Machine-learning estimates for possibly hypothetical materials

| crystal | symmetry | system | method | remark | result |
|---|---|---|---|---|---|
| amorphous Te51As36Sb13 | - | - | ML-r2SCAN+D3 | a learned potential made the glass | ΔE_form 0.09 eV per atom |
| Si2O3(CN2) | #155 | - | ML-r2SCAN+rVV10 | - | effective mass (holes) 5.5 mₑ |
| CsGaSe3 | P21/c | - | ML-r2SCAN, averaged at 300 K, over all directions | - | avg. m_h* 2.03 mₑ |
| ordered Hg0.25Cd0.75S | #215 | T = 300 K | ML-r2SCAN+rVV10 | - | κ_lat without phonon-isotope scattering 1.92 W/mK |
| Mo3Ir/amorphous Al2O3 | - | - | ML-r2SCAN | a learned potential made the glass | ideal work of separation with unrelaxed surfaces 2.38 J/m2 |
| monolayer GeS on As(01-12) | - | - | ML-r2SCAN+rVV10 | - | work of separation without relaxation 0.40 J/m2 |
| Ta3Co7 | #12 | - | ML-r2SCAN | - | ω_p 2.39 eV |
| HgCdSnS4 | I-4 | (100) surface, from the bulk band edges | ML-HSE06 | - | ionization energy 7.19 eV |
| hexagonal MoC(10-10) on hexagonal LaGa2(10-11) | - | - | ML-r2SCAN+rVV10 | this method failed a lab check | work per unit area to separate the interface into two free surfaces 2.85 J/m2 |
| ordered Mg0.5Zn1.5Pd(100) surface | #123 | - | ML-r2SCAN | - | specific surface energy 1.33 J/m2 |
| RbMnVBr6 | #163 | - | ML-r2SCAN+U+rVV10 | - | predicted band gap 1.08 eV |
| Sn2O(SO4) | #114 | neutral tin vacancy defect, Sn-rich | ML-r2SCAN | - | formation enthalpy 2.94 eV |
| amorphous Ti43P34B14Si9 | - | - | ML-r2SCAN | a learned potential made the glass; the modulus is about 15% above a fully relaxed glass's | Young's modulus 151 GPa |
| LiGdP4O12 | C2/c | (110) surface, from the bulk band edges | ML-r2SCAN | - | ionization energy 8.33 eV |
| Pd4PtCu | I422 | - | ML-r2SCAN | - | predicted band gap 0.00 eV |
| YSn3S6 | P21/m | - | ML-r2SCAN+rVV10 | - | ΔH_f -0.91 eV per atom |